La₂SbWN₃O₁₇ in P4/n | ML-r2SCAN+rVV10 (remark: without LO-TO splitting) | top optical phonon: 1355 cm⁻¹
Fe7Al3 in C2/m, (510) surface | ML-r²SCAN | adsorption energy of H by r2SCAN: -0.86 eV
In₀.₈₇₅Al₀.₀₆₂₅Ga₀.₀₆₂₅Sb/AlGaSb (Al content 93.75%) heterostructure, strained to InAs (001) | ML-HSE06 + spin-orbit coupling (remark: this method failed a lab check) | hole barrier from the first layer into the second: 0.65 eV
amorphous Ba–S (38 at.% Ba and 62 at.% S) | ML-r²SCAN (remark: a learned potential made the glass) | static dielectric constant: 14.7